Neither calculated nor measured, every value below is a machine-learned model's estimate of what the named method would find. Some random noise has been added.

Here the relaxed adhesion energy (work per area to split the interface, minimized over which surface keeps the impurity) for Os(0001) deposited over an amount of nitrogen equivalent to 0.62 ML on ZnO(10-10) (wurtzite type) (remark: not checked against measurements) is given by ML-estimated r2SCAN meta-GGA as about 0.44 J m⁻².
The segregation energy (dopant energy at the best interface site minus that inside the semiconductor) that ML-estimated r2SCAN meta-GGA assigns to the a-La0.9Ga0.1O1.5/SiGe(001) interface with the C_Si substitutional defect (remark: an idealized interface; a learned potential made the glass) is about -1.03 eV.
ML-estimated r2SCAN meta-GGA puts the segregation energy per atom (most stable interface position minus a position inside the semiconductor) for interstitial nickel at the interface that Si(111) forms with W5Si3 (W5Si3 type) (remark: an idealized interface) at -1.8 eV.
Within the ML-estimated HSE06 hybrid DFT approximation, the binding energy of the complex for neutral pair from neutral constituents (positive means attraction) for a N–vacancy defect pair (N_P–v_P) in GaP takes the value 0.90 eV.
The ML-estimated HSE06 hybrid DFT value of the binding energy (positive if they attract) (between neutral defects) for the C-P pair (C(O)–P(O)) in theta-aluminum(III) oxide is about 1.3 eV.
Applied to the Pd(001)/ZnO(10-10) (wurtzite type) junction incorporating 3.6e14 atoms/cm² of fluorine (remark: not checked against measurements), ML-estimated r2SCAN meta-GGA gives the relaxed separation work as about 1.05 J m⁻².
With ML-estimated r2SCAN+rVV10, the relaxed separation energy per unit area for the Re(0001)-on-PdSi(011) (MnP type) interface carrying oxygen impurities at 8.9e14 cm⁻² (remark: this method has passed no lab check, and failed one on pairs that react) is 1.40 J m⁻².
According to ML-estimated HSE06 hybrid DFT, the binding energy (positive if they attract) (between neutral defects) for Bi on Si's site next to Re on Si's site in diamond cubic Si (Fd-3m) equals 1.2 eV.
Density functional theory with ML-estimated HSE06 hybrid DFT puts the complex binding energy (energy released on pairing) for neutral pair from neutral constituents for the Bi_{Ge}-Ga_{Si} associate in zinc blende Si₀.₅Ge₀.₅ (F4̄3m, ordered arrangement of the alloy atoms) at about 1.7 eV.
As for the zinc interstitial placed at the YGa2-on-SiGe(001) interface (remark: an idealized interface), the interfacial dopant segregation energy with ML-estimated r2SCAN meta-GGA comes out at -0.8 eV.
Estimated binding energy (positive if they attract) (between neutral defects) for the Fe-Ru pair (Fe_i–Ru_i) in cubic boron monoarsenide (ML-estimated HSE06 hybrid DFT): 1.1 eV.
